1. Cs<sub>2</sub>K<sub>4</sub>Mg<sub>3</sub>Br<sub>12</sub> (space group I4<sub>1</sub>/amd): ML-r2SCAN+rVV10 formation energy -1.90 eV per atom
2. K2Fe4Pd2WBr14Cl8 (space group P-42m, tetragonal): ML-HSE06+D3 formation energy -0.92 eV per atom
3. La4Au3O4Cl (space group P21/c): ML-DFT-r2SCAN formation energy -2.69 eV per atom
4. Y<sub>2</sub>MnRh<sub>3</sub>Ga<sub>4</sub> (space group P-4m2): ML-DFT-r2SCAN formation energy -0.75 eV per atom
5. Si3Sn2SbPt3 (space group Pnma): ML-DFT-r2SCAN formation energy -0.40 eV per atom
6. RbYSe<sub>2</sub> (space group R-3m): ML-r2SCAN+rVV10 formation energy -2.05 eV per atom
7. Y<sub>7</sub>ThN<sub>8</sub> (space group P4/mmm): ML-DFT (LDA) formation energy -2.01 eV per atom
8. Mg3Ga8As10 (space group P3m1): ML-r2SCAN+rVV10 formation energy -0.48 eV per atom